Surrogate-model predictions

R-3c Ni3C(10-14) on P2/c ScTaO4(11-1) by ML-r2SCAN+rVV10 (remark: this method failed a lab check: work of separation) => separation work 1.3 J/m2
orthorhombic AlInN2 (100) [wurtzite (11-20)]/cubic HfPdSn (100) interface by ML-r2SCAN+rVV10 => separation work 2.1 J/m2
hexagonal Mg (10-11)/orthorhombic Ta5B6 (010) interface by ML-r2SCAN+rVV10 => separation work 2.9 J/m2
tetragonal MnAl (201)/rhombohedral Bi2Te3 (0001) interface by ML-r2SCAN+rVV10 (remark: this method failed a lab check: work of separation) => separation work 1.2 J/m2
quartz-structured SiO2 (0001) with a Fe (110) overlayer by ML-r2SCAN+rVV10 (remark: this method failed a lab check: a work of adhesion's change between two substrates) => ideal work of separation (W_sep) 0.4 J/m2
MoN (0001) with a W (110) overlayer by ML-r2SCAN+rVV10 (remark: this method has passed no lab check, and failed one on pairs that react) => ideal work of separation (W_sep) 4.9 J/m2
ζ-Fe2N-type V2C (110)/monoclinic InTaO4 (110) interface by ML-r2SCAN+rVV10 (remark: this method failed a lab check: work of separation) => separation work 3.3 J/m2
hexagonal Mg (10-11)/HfO2 (011) [Pbca] interface by ML-r2SCAN+rVV10 (remark: this method failed a lab check: work of separation) => separation work 1.5 J/m2
cubic RuAl (110)/tetragonal CdSnP2 (110) interface by ML-r2SCAN+rVV10 (remark: this method failed a lab check: work of separation) => separation work 2.5 J/m2
tetragonal CoPt (100)/trigonal MgCl2 (0001) interface by ML-r2SCAN+rVV10 (remark: this method failed a lab check: work of separation) => separation work 0.4 J/m2
rhombohedral NaErS2 (0001)/hexagonal Al5C3N (0001) interface by ML-r2SCAN+rVV10 => separation work 0.3 J/m2
orthorhombic NiSi (111)/trigonal MgCl2 (0001) interface by ML-r2SCAN+rVV10 (remark: this method failed a lab check: work of separation) => separation work 0.4 J/m2
orthorhombic Ag3Sn (021)/tetragonal Hf5Te4 (110) interface by ML-r2SCAN+rVV10 => separation work 1.1 J/m2
high-temperature BaSiO3 (001)/orthorhombic Ca2SnO4 (010) interface by ML-r2SCAN+rVV10 => separation work 1.5 J/m2
FeSi-type PdGa (100)/MgCu2-type ScNi2 (100) interface by ML-r2SCAN+rVV10 => separation work 3.3 J/m2
NiAs-type RhTe (10-11)/D03 Fe3Si (110) interface by ML-r2SCAN+rVV10 => separation work 2.9 J/m2
cubic VN (100)/hexagonal PtSn (10-10) interface by ML-r2SCAN+rVV10 => separation work 1 J/m2
orthorhombic Gd3NbO7 (010)/cubic C (100) interface by ML-r2SCAN+rVV10 => separation work 2.6 J/m2
hexagonal MnSb (10-10)/cubic V3Sb (110) interface by ML-r2SCAN+rVV10 => separation work 3.6 J/m2
rhombohedral Ba2NF (10-14)/tetragonal AlGaAs2 (001) [zincblende (100)] interface by ML-r2SCAN+rVV10 => separation work 1.4 J/m2
rhombohedral RbHoS2 (10-11)/rhombohedral Bi2Te3 (0001) interface by ML-r2SCAN+rVV10 => separation work 0.2 J/m2
Sb(0001) on MoN(10−11) (δ-MoN structure) by ML-r2SCAN+rVV10 (remark: this method has passed no lab check, and failed one on pairs that react) => ideal work of separation (W_sep) 1.6 J/m2
Pca21 HfO2(110) on R-3m BaGeF6(01-12) by ML-r2SCAN+rVV10 => separation work 1.7 J/m2
α-Ti3AlC2 (0001)/antifluorite Rh2P (111) interface by ML-r2SCAN+rVV10 => separation work 4.4 J/m2